These calculated values have been blurred a little, so none is exact

- HfO2 (space group Pca21), nearest-neighbour pair of the Si-on-Hf substitution and Zr on the Hf sublattice: approximate HSE06 E(0/-1) − E_VBM 4.57 eV
- bulk hexagonal BN, nearest-neighbor pair of a missing N atom and a vacancy on the B site: approximate HSE06 (remark: the host may rearrange around v_B–v_N(+1)) +1/0 level, VBM-referenced 0.42 eV